ML-r²SCAN predicts that Ag3CrO4Cl (P4/nmm) has a static ε$_r$ of 12.
ML-r²SCAN gives Na$_3$TaTe$_4$ (Fdd2) a static ε$_r$ of 9.
ML-r2SCANh predicts that C$_7$H$_8$CuIN$_2$O (P$\bar{1}$) has a static ε$_r$ of 4.4.
ML-PBEsol+U gives Mg$_{15}$NiO$_{16}$ (P4/mmm) a static ε$_r$ of 10.
ML-r2SCAN+U and HSE06 gives Be$_4$Nb$_2$O$_9$ (P$\bar{3}$c1) a static ε$_r$ of 15.
ML-r2SCAN and r2SCAN+rVV10 gives MgSc$_2$TiS$_6$ (R$\bar{3}$) a static ε$_r$ of 35.
ML-r2SCAN+U and HSE06 predicts that Co$_2$HfSnO$_6$ (R3) has a static ε$_r$ of 14.
ML-r²SCAN gives Nd2S3 (C2/m) a static ε$_r$ of 19.
ML-r²SCAN predicts that BaSrYBiO$_6$ (P$\bar{1}$) has a static ε$_r$ of 21.
ML-r2SCAN and r2SCAN+rVV10 gives LiScIn4S8 (R3m) a static ε$_r$ of 13.
ML-r²SCAN predicts that Zr$_2$TiPt$_4$Sb$_4$ (I$\bar{4}$2m) has a static ε$_r$ of 20.
ML-r²SCAN gives BeSeO$_3$·H$_2$O (P2$_1$2$_1$2$_1$) a static ε$_r$ of 5.7.
ML-r2SCANh gives MgWS$_4$ (C2) a static ε$_r$ of 8.
ML-r²SCAN gives La$_5$Mn$_3$Cd$_2$Si$_3$O$_{21}$ (P3) a static ε$_r$ of 22.
ML-r2SCAN and HSE06 predicts that CuPtO$_2$ (Pmna) has a static ε$_r$ of 9.
ML-r²SCAN predicts that Rb3LaGe2O7 (C2/c) has a static ε$_r$ of 11.
ML-r2SCAN and r2SCAN+rVV10 gives SiTeS (P2$_1$/c) a static ε$_r$ of 7.
ML-r2SCAN+rVV10 and HSE06 gives Cu(OCP)$_2$ (P$\bar{1}$) a static ε$_r$ of 5.9.
ML-r2SCAN and HSE06 predicts that Rb$_2$Zn$_5$Cr$_4$S$_{12}$ (P$\bar{1}$) has a static ε$_r$ of 10.
ML-r2SCAN and r2SCAN+rVV10 predicts that TaBe8Sn7As16 (I-4) has a static ε$_r$ of 13.
ML-r²SCAN gives barium aluminate (Pnma) a static ε$_r$ of 14.
ML-r²SCAN predicts that NaHg$_4$Ga$_5$S$_{12}$ (P1) has a static ε$_r$ of 13.
ML-r²SCAN gives Na$_5$Hf$_2$F$_{13}$ (C2/m) a static ε$_r$ of 7.
ML-r2SCAN and r2SCAN+rVV10 gives CsDyZnSiRuSe4 (Cmcm) a static ε$_r$ of 13.